Neural-network predictions for possibly hypothetical materials (not simulated directly):

1. Ca3WO6 in R-3, Li on Ca's site: ML-HSE (remark: further charges may be stable) (+/0) level relative to the valence band maximum 0.95 eV
2. Ca2TeF2 in I4/mmm, antisite Te on the F sublattice: ML-HSE (remark: further charges may be stable) (+/0) level relative to the valence band maximum 0.54 eV
3. CsLi2TlTiO4 in P-1, Cu on Li's site: ML-HSE (remark: further charges may be stable) (+/0) level relative to the valence band maximum 1.45 eV
4. CsAg5Te3 in P4_2/mnm, substitutional F impurity at the Te site: ML-r²SCAN+rVV10 with HSE06 band edges (remark: further charges may be stable) (+/0) level relative to the valence band maximum 0.47 eV
5. Ge2SeS in Pmc21, Sn on Ge's site: ML-DD-RSH-CAM (remark: further charges may be stable) (+/0) level relative to the valence band maximum 0.07 eV
6. Ga2Se5 in C2/m, substitutional F impurity at the Se site: ML-HSE (remark: further charges may be stable) (+/0) level relative to the valence band maximum 0.98 eV
7. Ba3MoP4 in Pmn2_1, substitutional Mn impurity at the Mo site: ML-HSE (remark: further charges may be stable) (+/0) level relative to the valence band maximum 0.13 eV
8. Rb2PBr5 in I4mm, antisite P on the Br sublattice: ML-r²SCAN+rVV10 with HSE06 band edges (remark: further charges may be stable) (+/0) level relative to the valence band maximum 1.03 eV